Surrogate-model predictions for known or invented materials

- C (P63/mmc), dilute N solute on C's site: ML-r2SCAN+rVV10 heat of solution from its element 1.0 eV
- Hf (P6$_{3}$/mmc, No. 194), isolated Ge solute atom: ML-r2SCAN heat of solution from its element -0.6 eV
- Pt (Fm-3m), dilute Zn solute: ML-r2SCAN heat of solution from its element -1.6 eV